Estimates, from a fitted model

Columns: ML-estimated bulk modulus K [GPa]; ML-estimated enthalpy of formation from the elements [eV/atom]; ML-estimated thermal conductivity [W/(cm K)]
SbBr2 = 15 -0.55 0.009
SrMg3CoAsF7 = 80 -3.2 0.023
Tm2Pb2O7 = 170 -2.4 0.015
FeAs3 = 120 -0.21 0.061
BaSr5Te3Se3 = 40 -2.1 0.026
GaNiSe = 76 -0.52 0.14
GeBaSe3 = 28 -1.2 0.0071
EuBiO3 = 110 -2.4 0.027
TeO = 34 -0.8 0.043
LaNi4Sb12 = 90 -0.32 0.11
Na2PtF6 = 34 -2.3 0.018
B6W = 270 -0.20 0.58
V2Gd2CoO9 = 120 -2.9 0.025
Ba7Si39 = 80 -0.21 0.077
YH2ClO2 = 66 -2.3 0.023
Fe3P0.4S0.6 = 150 -0.27 0.029
cubic GdFe4Sb12 [Im-3] = 90 -0.22 0.018
monoclinic Ta2F [C2/m] = 190 -1.1 0.14
K6ZnO4 = 39 -1.5 0.017
YAs3B = 80 -0.62 0.068
Ti5.061Ge2.477Al0.4389Co0.0231 = 130 -0.66 0.057
S0.18W0.82Mg = 120 -0.07 0.10
K3Bi2Br9 = 14 -1.3 0.0033
K2Sm2Ge4P2O17 = 75 -2.6 0.016